Read every value below as a machine-learned estimate of what the stated method would give, not as a calculation or measurement. Some random noise has been added.

For a Sn–Te defect pair (Sn_Ti–Te_O) in anatase TiO2, the binding energy of the complex for neutral defects (positive means attraction) expected from ML-estimated HSE06 is 0.6 eV.
What does ML-estimated HSE06 give for the E$_{bind}$ for neutral pair from neutral constituents (positive = bound) of interstitial Ni next to interstitial O in zinc-blende AlAs (F-43m)? 1.7 eV.
For Ag (111) bonded to Ta₃N₅ (011) with hydrogen at a dose of 1.2e15 cm^-2 in between (remark: this method failed its lab check), we find the ML-estimated r²SCAN+rVV10 work of adhesion (energy per area to part the interface into relaxed surfaces, leaving the impurity where the energy is lower) to be about 0.3 J/m².
For the interfacial work of separation for an overlayer of In (101) on VB (111) with boron at a coverage of 1.33 ML at the buried interface (remark: not checked against measurements), the ML-estimated r2SCAN value is 0.98 J/m².
